Estimated by a model fitted to DFT

We ran ML-estimated r2SCAN+rVV10 on hexagonal close-packed Os (10-10) on a monoclinic Ni₃Sn₄ (20-1) substrate and found that its work of interfacial separation is 3.71 J/m^2.

When the CoSi (110)/CoAl (110) interface is calculated with ML-estimated r2SCAN+rVV10 (remark: this method has passed no lab check, and failed one on pairs that react), the work of separation (WoS) is 3.24 J/m^2.

When pyroxene-type BiGaO₃ (001) on a monoclinic ScAl₃N₄ (010) [wurtzite (11-20)] substrate is calculated with ML-estimated r2SCAN+rVV10, the work of interfacial separation is 2.29 J/m^2.

We ran ML-estimated r2SCAN+rVV10 on I4/mmm In(110) on P42/mcm AgTaF6(001) (remark: this method failed a lab check: work of separation) and found that its work of interfacial separation is 0.75 J/m^2.

When Pnma TiB(001) on I41/amd ZrSiO4(110) is calculated with ML-estimated r2SCAN+rVV10 (remark: this method failed a lab check: work of separation), the work of interfacial separation is 1.82 J/m^2.

We ran ML-estimated r2SCAN+rVV10 on tetragonal TiAl (101) on a tetragonal YSi₂ (001) substrate and found that its work of interfacial separation is 3 J/m^2.

We ran ML-estimated r2SCAN+rVV10 on Pm-3n Mo3Si(110) on Pa-3 MgTe2(100) (remark: this method failed a lab check: work of separation) and found that its work of interfacial separation is 2.7 J/m^2.

When body-centered cubic Mo (110) on a NaCl-type NdTe (100) substrate is calculated with ML-estimated r2SCAN+rVV10, the work of interfacial separation is 2.22 J/m^2.

When half-Heusler LiAlSi (100) on a monoclinic Ga₂O₃ (100) substrate is calculated with ML-estimated r2SCAN+rVV10, the work of interfacial separation is 1.08 J/m^2.

We ran ML-estimated r2SCAN+rVV10 on P63mc AlN(0001)B on P-3m1 PtS2(0001) and found that its work of interfacial separation is 0.9 J/m^2.

We ran ML-estimated r2SCAN+rVV10 on cubic YZn (100) on an α-Ta (100) substrate and found that its work of interfacial separation is 3.49 J/m^2.

When TaN (10-10) [P-6m2] on a body-centered cubic Nb (110) substrate is calculated with ML-estimated r2SCAN+rVV10, the work of interfacial separation is 3.87 J/m^2.